Estimated by a model fitted to DFT

With ML-predicted r2SCAN+rVV10, we obtain for a RbSmO$_{2}$(0001) [R-3m]/GaSb(100) [F-43m] junction a work of interfacial separation of 0.41 J/m². With ML-predicted r2SCAN+rVV10, we obtain for F-43m InSb(110) on Fm-3m K2PtCl6(100) a work of interfacial separation of 0.22 J/m². With ML-predicted r2SCAN+rVV10, we obtain for Pmmn Ag3Sn(100) on P-3m1 Co2AlSi2(0001) a work of interfacial separation of 1.65 J/m². With ML-predicted r2SCAN+rVV10, we obtain for a Te(10-10) [P3$_{1}$21]/BaZrN$_{2}$(001) [P4/nmm] junction a work of interfacial separation of 0.6 J/m². Calculations on HfSi(111) with a Rh(001) overlayer with ML-predicted r2SCAN+rVV10 (remark: this method has passed no lab check, and failed one on pairs that react) yield a work of separation (WoS) of 5.12 J/m². With ML-predicted r2SCAN+rVV10, we obtain for a ZnTe(111)B [F-43m]/SrCl$_{2}$(111) [Fm-3m] junction a work of interfacial separation of 0.2 J/m². Calculations on a Zr$_{2}$Si(001) [I4/mcm]/Mo$_{3}$Si(100) [Pm-3n] junction with ML-predicted r2SCAN+rVV10 yield a work of interfacial separation of 4.94 J/m². Calculations on a Ni$_{2}$Ge(100) [Pnma]/TiSi$_{2}$(021) [Cmcm] junction with ML-predicted r2SCAN+rVV10 yield a work of interfacial separation of 2.92 J/m². With ML-predicted r2SCAN+rVV10, we obtain for a Hf$_{2}$Si(211) [I4/mcm]/Nd$_{2}$O$_{2}$Se(0001) [P-3m1] junction (remark: this method failed a lab check: work of separation) a work of interfacial separation of 1.8 J/m². With ML-predicted r2SCAN+rVV10, we obtain for Fm-3m Pt(111) on Fm-3m GeTe(110) (remark: this method failed a lab check: work of separation) a work of interfacial separation of 2.25 J/m². With ML-predicted r2SCAN+rVV10, we obtain for a TiN(100) [Fm-3m]/Ca$_{4}$Bi$_{2}$O(001) [I4/mmm] junction (remark: this method failed a lab check: work of separation) a work of interfacial separation of 0.65 J/m². Calculations on the Rb₂PtCl₆(111)/RbTmO₂(0001) interface with ML-predicted r2SCAN+rVV10 yield a work of interfacial separation of 0.5 J/m². Calculations on P-31m Ta2N(10-10) on I41md NbP(103) with ML-predicted r2SCAN+rVV10 yield a work of interfacial separation of 3.39 J/m². Calculations on a ThSe(100) [Fm-3m]/HoMg(100) [Pm-3m] junction with ML-predicted r2SCAN+rVV10 yield a work of interfacial separation of 1.41 J/m². Calculations on LiGaO$_{2}$(100) with a Ce(001) overlayer with ML-predicted r2SCAN+rVV10 (remark: this method failed a lab check: a work of adhesion's change between two substrates) yield a work of separation (WoS) of 2.4 J/m². Calculations on a W(100) [Pm-3n]/Rb$_{2}$Se$_{3}$(010) [Cmc2$_{1}$] junction with ML-predicted r2SCAN+rVV10 (remark: this method failed a lab check: work of separation) yield a work of interfacial separation of 1.83 J/m². Calculations on P6/mmm MgB2(10-11) on Fm-3m CdO(100) with ML-predicted r2SCAN+rVV10 (remark: this method failed a lab check: work of separation) yield a work of interfacial separation of 1.81 J/m². Calculations on a GaN(100) [F-43m]/GeO$_{2}$(100) [P4$_{2}$/mnm] junction with ML-predicted r2SCAN+rVV10 yield a work of interfacial separation of 3.03 J/m². Calculations on a PtGe(011) [Pnma]/InSe(0001) [R3m] junction with ML-predicted r2SCAN+rVV10 (remark: this method failed a lab check: work of separation) yield a work of interfacial separation of 0.34 J/m². Calculations on a BaTe$_{3}$(100) [P-42$_{1}$m]/BaTiO$_{3}$(110) [P4mm] junction with ML-predicted r2SCAN+rVV10 yield a work of interfacial separation of 0.33 J/m². Calculations on an YGe$_{3}$(010) [Cmcm]/MgTe(11-20) [P6$_{3}$mc] junction with ML-predicted r2SCAN+rVV10 (remark: this method failed a lab check: work of separation) yield a work of interfacial separation of 0.75 J/m². Calculations on a Ni$_{2}$B(101) [I4/mcm]/Se(10-10) [P3$_{1}$21] junction with ML-predicted r2SCAN+rVV10 (remark: this method failed a lab check: work of separation) yield a work of interfacial separation of 2.19 J/m². Calculations on a Cu(100) [Fm-3m]/BN(110) [F-43m] junction with ML-predicted r2SCAN+rVV10 (remark: this method failed a lab check: work of separation) yield a work of interfacial separation of 1.45 J/m². With ML-predicted r2SCAN+rVV10, we obtain for Pm-3m PdCu3(100) on Fd-3m C(111) (remark: this method failed a lab check: work of separation) a work of interfacial separation of 3.85 J/m². Calculations on a Ti$_{6}$Ge$_{5}$(110) [Ibam]/Mg(10-10) [P6$_{3}$/mmc] junction with ML-predicted r2SCAN+rVV10 yield a work of interfacial separation of 1.96 J/m². With ML-predicted r2SCAN+rVV10, we obtain for P21/c MoO2(10-1) on P63/mmc MoS2(0001) (remark: this method failed a lab check: work of separation) a work of interfacial separation of 0.27 J/m². With ML-predicted r2SCAN+rVV10, we obtain for P-6m2 WN(10-12) on I4/mmm In(101) a work of interfacial separation of 2.85 J/m². Calculations on an Ag$_{2}$ZnSiS$_{4}$(010) [Pc]/CeO$_{2}$(111) [Fm-3m] junction with ML-predicted r2SCAN+rVV10 yield a work of interfacial separation of 0.83 J/m². Calculations on a Tc(0001) [P6$_{3}$/mmc]/NbAs(001) [I4$_{1}$md] junction with ML-predicted r2SCAN+rVV10 yield a work of interfacial separation of 4.78 J/m². With ML-predicted r2SCAN+rVV10, we obtain for a Rh(110) [Fm-3m]/TiW(111) [Fd-3m] [bcc (111)] junction a work of interfacial separation of 6.8 J/m². With ML-predicted r2SCAN+rVV10, we obtain for a BaSnO$_{3}$(100) [Pm-3m]/Ag$_{2}$SiS$_{3}$(001) [P2$_{1}$/c] junction a work of interfacial separation of 0.68 J/m². Calculations on YAlO$_{3}$(001) with a Ba(110) overlayer with ML-predicted r2SCAN+rVV10 (remark: this method failed a lab check: a work of adhesion's change between two substrates) yield a work of separation (WoS) of 0.9 J/m².